Surrogate-model predictions (not first-principles results):

At the ML-DFT (r2SCAN) level, the a-SiO₂/a-HfO₂ interface with B–Ge oxide interlayer (cation ratio 50:50) (remark: a learned potential made the glass; this method failed a lab check; the HfO2 is largely crystalline) shows a shift in threshold voltage of -0.15 V.
According to ML-DFT (r2SCAN), Sr at infinite dilution in zirconium (P6₃/mmc) has a solution enthalpy referenced to the pure solute element of 1.9 eV.
At the ML-r2SCAN, quasi-harmonic to first order level, Ce₃NpNiGeO₁₁ (R-3m) shows a mean linear thermal expansion coefficient at 300 K from r2SCAN of 9 ×10⁻⁶ K⁻¹.
At the ML-r2SCAN+U and HSE06 level, Gd₂Ni₂O₅ (Pnnm) shows a high-frequency dielectric constant ε∞ of 4.6.
According to ML-DFT (r2SCAN), TlSc5S8 (C2/m) has an electron effective mass m* of 1.1 m0.
According to ML-r2SCAN+rVV10, Ba2SrBi2 (P4/mbm) has a ΔHf of -1.1 eV atom⁻¹.
According to ML-DFT (r2SCAN), Na₇Ag₇P₂S₁₂ (Pca2₁) has an electron effective mass m* of 0.4 m0.
At the ML-r2SCAN+rVV10 level, Sr₂SnCr₃ (Pnma) shows a ΔHf of 0.0 eV atom⁻¹.
According to ML-DD-RSH-CAM with spin-orbit coupling, C₁₅H₁₀ClFO (P-1) has an estimated energy band gap of 5.0 eV.
At the ML-r2SCAN+rVV10 and HSE06 level, Bi4Po3S3 (R3m) shows an ε(0) of 69.
According to ML-r2SCAN with HSE06 band edges, a substitutional F impurity at the O site in ScAmO₃ (Pnma) (remark: further charges may be stable) has a donor level (0/1+) above Ev of 2.6 eV.
At the ML-DFT (r2SCAN) level, Ti₂FeSi₂ (010) (C2/m) shows a surface formation energy of 2.3 J/m².